# Learned estimates of DFT results for known or invented materials

Q: What does an ML model of a dielectric-dependent hybrid + spin-orbit coupling give for SrZrO3/BaSnO3 on LaScO3(001) (remark: this method failed a lab check)?
A: The Ec(second layer) - Ec(first layer) is -2.63 eV.